Estimated by a model fitted to DFT

Compound & Theory & Remark & W$_{sep}$ [J m-2] \\
\hline
tetragonal Sn(101) on a half-Heusler VFeSb(110) substrate & ML-estimated r2SCAN+rVV10 & this method failed a lab check: work of separation & 1.99 \\